According to ML-HSE06 with spin–orbit coupling, In₀.₁₈₇₅Al₀.₀₆₂₅Ga₀.₇₅N/AlN grown on HgO(0001) (remark: this method failed a lab check) has a CBO (AlN − In₀.₁₈₇₅Al₀.₀₆₂₅Ga₀.₇₅N) of 1.5 eV.
According to ML-r²SCAN, a dilute Cu impurity in Hf (P6₃/mmc, #194) has a solution energy referenced to the solute's elemental chemical potential of 0.7 eV.
According to ML-r²SCAN, the interface between crystalline NiNb and HfSiO₄, with 7 O/nm² at the interface (remark: a learned potential made the glass) has a rigid work of separation of 1.8 J/m².
According to ML-r²SCAN+rVV10, GaGeAsSe (R3m) (at 300 K) has a lattice thermal conductivity κl in the absence of isotopic disorder of 21 W/m·K.
According to ML-r²SCAN with HSE06 band edges, a hydrogen interstitial defect in carlfriesite (CaTe₃O₈) (growth conditions most conducive to defect formation) (remark: further charges may be stable) has a defect formation energy at mid-gap of 0.4 eV.
According to ML-r²SCAN, Mg6AgIn5 (Cmmm) has an estimated band gap Eg of 0.0 eV.
At the ML-OFR2 level, Pt₂Rh₄V (Cm, #8) shows an estimated band gap Eg of 0.0 eV.
According to ML-r²SCAN, HfNi4Pd (F-43m) has a plasma frequency ωp of 3.3 eV.
At the ML-r²SCAN level, Sn₂ZnSrO₆ (P4₂/nmc, #137) shows an electron band mass of 0.26 mₑ.
At the ML-r²SCAN level, Cr3Zn3Pt2 (Immm) shows an E_f of -0.3 eV/atom.
At the ML-r²SCAN level, a (101)-oriented surface of ZnHg₂SbN (P4/mmm, #123) shows a surface energy of 0.3 J/m².
At the ML-r²SCAN level, the RhBi/InP(110) metal-semiconductor junction shows an interfacial energy γ of 0.3 J/m².